# Estimates from a network trained on simulations for known or invented materials (not first-principles results)

* Rb2K2IrO4 [R-3]: ML-r2SCAN conduction-band density-of-states effective mass 13.8 mₑ
* triclinic Cu23CrO24 [#2]: ML-r²SCAN+U shifted to the HSE06 gap direct absorption onset at α = 10 μm⁻¹ 2.57 eV